Learned estimates of DFT results for real and hypothetical materials.

With ML-PBEsol, we obtain for the (100) surface of LaTi14FeC15H (I-4m2) a surface energy of 1.5 J/m².

Calculations on a Na vacancy (V$_{\mathrm{Na}}$) in CuNa$_2$SbSe$_4$ (I$\bar{4}$2m) with ML-r2SCAN+rVV10 with HSE06 band edges (remark: further charges may be stable) yield a transition level above valence band (0/-1) of 0.2 eV.

With ML-r2SCAN, we obtain for O$_5$OsRa (Imm2) an electron effective mass of 4 electron masses.

Calculations on Dy$_{0.7}$Ta$_{0.3}$O$_{1.54}$N$_{0.17}$ on GaN with ML-r2SCAN with hybrid band edges (remark: a learned potential made the glass; this method failed a lab check; 4f levels left out) yield an electron barrier of 1.5 eV.

With ML-r2SCAN+rVV10, we obtain for amorphous 86.4SnO2·13.6Na2O (remark: a learned potential made the glass) a formation energy of -1.8 eV/atom.

With ML-HSE06, we obtain for F$_6$FeO$_2$Y (Pm) an electronic permittivity of 2.3.

With ML-r2SCAN, we obtain for AgNa$_2$Sb (Cmcm) a predicted band gap of 0.9 eV.

Calculations on CaSnTeO6 (P-31c) with ML-r2SCAN+rVV10 yield a predicted band gap of 3.5 eV.

Calculations on Cl$_7$PdY (P2$_1$/c) with ML-r2SCAN yield an electron effective mass of 5 electron masses.

With ML-HSE06+SOC, we obtain for the interface of Sn$_{0.03125}$Ge$_{0.96875}$ with Zn$_{0.375}$Cd$_{0.0625}$Mg$_{0.5625}$S$_{0.75}$Se$_{0.125}$Te$_{0.125}$ (substrate: Ge(110)) (remark: this method failed a lab check) an electron barrier from the first layer into the second of 0.3 eV.

With ML-r2SCAN with HSE06 band edges, we obtain for YAu on AlGaN2(10-10) (remark: this method failed a lab check) an electron barrier of 1.8 eV.

With ML-r2SCAN+U, we obtain for Cu$_{14}$MgO$_{16}$ (P$\bar{1}$) a formation energy of -0.9 eV per atom.

With ML-r2SCAN, we obtain for In$_5$Lu$_{11}$O$_{24}$ (C2) a formation energy of -3.2 eV per atom.

With ML-r2SCAN, we obtain for Ga$_2$Ge$_4$O$_{23}$Y$_6$Zn$_3$ (P$\bar{1}$) a shear modulus of 66 GPa.

Calculations on the (102) Bi$_2$DyIO$_4$ surface (P4/mmm) with ML-r2SCAN (remark: 4f levels left out) yield an ionization energy of 5.6 eV.

With ML-r2SCAN, we obtain for LaReAg (Imma) a predicted band gap of 0.0 eV.

With ML-HSE06, we obtain for In$_2$MoSe$_5$ (P2$_1$/c) a formation energy of -0.6 eV per atom.

Calculations on a dilute Cu solute in Re (P63/mmc) with ML-r2SCAN yield a heat of solution from its element of 0.7 eV.

With ML-r2SCAN+rVV10 with HSE06 band edges, we obtain for the PrMg (110)/tetragonal HfO$_2$ (100) interface (remark: this method failed a lab check; 4f levels left out) an electron barrier of 1.4 eV.

With ML-HSE06, we obtain for a-Ti$_{16.8}$Si$_{13.5}$Ta$_{2.6}$O$_{67.1}$ (remark: a learned potential made the glass) a predicted gap with tail states of 4.3 eV.

Calculations on Sc$_5$Te (Cm) with ML-r2SCAN yield a plasma frequency of 1.5 eV.

With ML-r2SCAN with HSE06's shift, we obtain for a-Al$_{21.8}$Ca$_{10.1}$Si$_{8.5}$O$_{59.7}$ (remark: a learned potential made the glass; this method failed a lab check) a predicted Tauc gap of 5.9 eV.

Calculations on Bi$_2$Ge$_2$O$_7$ (Fd$\bar{3}$m) with ML-r2SCAN yield an electron effective mass of 0.7 electron masses.

Calculations on Ge2S3 (C2/m) with ML-r2SCAN yield a shear modulus of 6 GPa.

With ML-r2SCAN with HSE06 band edges, we obtain for a P-on-O substitution (P$_{\mathrm{O}}$) in O$_5$SbTa (P2$_1$2$_1$2$_1$) (remark: further charges may be stable) a transition level above valence band (0/-1) of 3.1 eV.

With ML-HSE06+SOC, we obtain for the interface of In$_{0.3125}$Al$_{0.6875}$As$_{0.6875}$Sb$_{0.3125}$ with GaSb$_{0.75}$As$_{0.25}$ (substrate: InP(001)) (remark: this method failed a lab check) an electron barrier from the first layer into the second of -0.2 eV.

With an ML model of a dielectric-dependent hybrid+SOC, we obtain for NaSbO3/BaTiO3 on LaAl0.25Sc0.75O3(001) (remark: this method failed a lab check) a hole barrier from the first layer into the second of -0.9 eV.

With ML-r2SCAN, we obtain for Co and W on each other's sites in Co$_2$WZn (I4/mmm) (charge: 0) an energy to exchange two nearby atoms of 0.9 eV.

With ML-HSE06, we obtain for PdRb$_2$S$_2$ (Immm) a predicted band gap of 2.2 eV.

With ML-r2SCAN, we obtain for F$_6$InKZn (P$\bar{3}$1c) (remark: without LO-TO splitting) a highest zone-center phonon of 489 cm⁻¹.

Calculations on LaIr5 on AlGaN2(10-10) with ML-r2SCAN with HSE06 band edges (remark: this method failed a lab check) yield an electron barrier of 2.2 eV.

Calculations on P63/mmc Tm(0001) on I4/mmm Ca4Bi2O(001) with ML-r2SCAN+rVV10 (remark: this method failed a lab check) yield a work of separation of 1.2 J/m².